{"formula": "Li₆Mg₄In₃Rh", "sg": "I4/mmm", "case": "(001) slab", "xc": "ML-DFT-r2SCAN", "work function [eV]": 3.34}
{"formula": "HfPdBrF₁₂", "sg": "Cmmm", "xc": "ML-DFT-HSE06", "estimated VBM–CBM gap [eV]": 2.67}
{"formula": "K2HfBr4Cl2", "sg": "C2/m", "case": "(10-1) surface", "xc": "ML-r2SCAN+rVV10", "valence band maximum below the vacuum level [eV]": 6.82}
{"formula": "Pnma NiGe(101) on Pnnm FeAs2(010)", "xc": "ML-r2SCAN+rVV10", "remark": "this method failed a lab check", "interface separation energy [J/m²]": 2.01}